These calculated values have been blurred a little, so none is exact

According to approximate HSE06, the Ga_Si-Ge_Si pair in α-quartz SiO2 has a binding energy (positive if they attract) (Ga_Si(-1) + Ge_Si(0) → Ga_Si–Ge_Si(-1)) of -0.28 eV.
At the approximate HSE06 level, Sr substituting for Hf paired with substitutional W on the Hf site at nearest-neighbour distance in monoclinic HfO2 shows a reaction energy gain for Sr_Hf(-2) + W_Hf(+2) → Sr_Hf–W_Hf(0) of 1.05 eV.